formula; symmetry; functional; ε″ (interband, 0.5 eV)
tetragonal Ba₂CaAg₂; P4/mbm, no. 127; ML-DFT (r2SCAN); 62